Estimated by a model fitted to DFT

* InGaZnO4 [P2/m], Ba on In's site next to Y on Zn's site, an ordered alloy: estimated HSE06 complex binding energy (energy released on pairing) for neutral pair from neutral constituents 2.58 eV
* β-gallia [C2/m, monoclinic], Zn<sub>Ga</sub>–Si<sub>O</sub> center: ML-HSE06 complex binding energy (energy released on pairing) for Si<sub>O</sub><sup>+4</sup> + Zn<sub>Ga</sub><sup>-1</sup> → (Si<sub>O</sub>-Zn<sub>Ga</sub>)<sup>+3</sup> 2.38 eV
* 4H-carborundum, Be<sub>i</sub>–Mg<sub>Si</sub> center: estimated HSE06 complex binding energy (energy released on pairing) for neutral pair from neutral constituents 5.38 eV
* zircon-type hafnium(IV) silicate, C<sub>i</sub>–Sc<sub>Hf</sub> center: surrogate HSE06 complex binding energy (energy released on pairing) for Sc<sub>Hf</sub><sup>-1</sup> + C<sub>i</sub><sup>+4</sup> → (Sc<sub>Hf</sub>-C<sub>i</sub>)<sup>+3</sup> 2.39 eV